Crystal; Symmetry; Method; Formation energy [eV per atom]
Pd₃Hg₅Te; #115; ML-r2SCAN+rVV10; -0.15
WTaAu₄; #156; ML-r2SCAN; 0.02